Surrogate-model predictions

## InGaN2(010) (Pmc21) [wurtzite (10-10)]/ZnS(100) (F-43m) junction
ML-predicted r2SCAN+rVV10 results
work of separation: 1.62 J/m²

## Pm-3m CoAl(100) on Pa-3 RuTe2(100)
ML-predicted r2SCAN+rVV10 results
remark: this method failed a lab check: work of separation
work of separation: 2.99 J/m²